# Output of a DFT surrogate (not calculations)

Within ML-r²SCAN, a neutral nitrogen vacancy in CsSc4CN3 in Cmcm, No. 63 (N-rich limit) is found to have an E_form of 3.80 eV. Within ML-r²SCAN+rVV10, a neutral S vacancy in Lu2SnS4 in Fd-3m (S-rich) is found to have an E_form of 3.81 eV. A neutral molybdenum vacancy in Mo49Si23 in P422, No. 89 (Mo-rich limit) was studied in ML-r²SCAN, where its E_form equals 0.19 eV. A neutral Se vacancy in NaErSe2 in R-3m (Se-rich) was studied in ML-r²SCANh, where its E_form equals 5.04 eV. Within ML-r²SCAN+rVV10, a neutral sulfur vacancy in CaZn3S4 in I-42m, No. 121 (S-rich limit) is found to have an E_form of 3.83 eV. Within ML-r²SCAN, a neutral Ni vacancy in TaNi2Rh in I4/mmm (Ni-rich) is found to have an E_form of 1.85 eV. A neutral cobalt vacancy in TiMo6Co in Imm2, No. 44 (Co-rich limit) was studied in ML-r²SCAN, where its E_form equals 2.34 eV. A neutral nickel vacancy in MgNiIn2 in Cmcm, No. 63 (Ni-rich limit) was studied in ML-r²SCAN, where its E_form equals 0.64 eV.